Task: estimate the ML-DFT (r2SCAN) result for a Mg2Ir3P(11-20) slab [R-3m].
Answer: surface formation energy 1.69 J m-2

Q: What does ML-DFT (PBEsol) give for the (211) surface of La6AsSb [Pm-3]?
A: The surface formation energy is 0.85 J m-2.

Task: estimate the ML-DFT (r2SCAN) result for a La2CaO6(210) slab [P4_2/mnm].
Answer: surface formation energy 0.59 J m-2

Q: What does ML-DFT (r2SCAN) give for an AgHg5(10-14) slab [R-3c]?
A: The surface formation energy is 0.29 J m-2.